Neural-network predictions (not simulated directly).

[ML-HSE06 with spin–orbit coupling] Zn0.125Mg0.875S0.875Te0.125/GaAs0.6875P0.3125 heterostructure, (110) orientation, at the in-plane lattice constant of Ge (remark: this method failed a lab check): valence band lineup (Zn0.125Mg0.875S0.875Te0.125 measured from GaAs0.6875P0.3125) = -1.55 eV
[ML-r²SCAN+rVV10] amorphous Ta57Bi22Al11Zn10 oxide (remark: a learned potential made the glass): formation energy relative to the pure elements = -2.67 eV/atom
[ML-r²SCAN+rVV10] TiRe(100) on top of silicon(110), lattice match 3 (remark: this method failed a lab check): ideal work of separation = 5.01 J m-2
[ML-DFT-r2SCAN] hexagonal CdB2O4 (No. 173) (remark: without LO-TO splitting): ω_max(Γ) = 1151 cm-1
[ML-r²SCAN+rVV10 with HSE06 band edges] PbTi3O7(001)/copper indium sulfide (110) heterostructure: valence band lineup (PbTi3O7 measured from CuInS2) = -1.46 eV
[ML-DFT-HSE06] Y10AgSb9S3 (I4/mcm): estimated VBM–CBM gap = 0.00 eV
[ML-DFT-r2SCAN] GaInO3 (P63cm): isotropic average of the lattice thermal conductivity tensor at 300 K without isotopic disorder (phonon Boltzmann equation, r2SCAN meta-GGA) = 11.4 W m-1 K-1
[ML-DFT-r2SCAN] MgNiCu (Cmcm), (010) surface: workfunction = 3.82 eV
[an ML model of a dielectric-dependent hybrid with spin–orbit coupling] β-Al1.25Ga0.75O3/β-Al0.75Ga1.25O3 heterostructure, (001) orientation, at the in-plane lattice constant of β-Al1.5In0.5O3 (remark: this method failed a lab check): valence band lineup (β-Al1.25Ga0.75O3 measured from β-Al0.75Ga1.25O3) = -0.15 eV
[ML-r²SCAN, from the Fermi surface] tetragonal HfMg3Ga7Sn2Rh3 (No. 111): mean free-carrier plasma frequency ωpl = 3.46 eV
[ML-DFT-r2SCAN] Ti4P3/zinc oxide (000-1) interface: interface energy = -2.10 J m-2
[ML-r²SCAN+rVV10] Im-3m W(110) on R-3c GaF3(0001) (remark: this method failed a lab check): ideal work of separation = 1.85 J m-2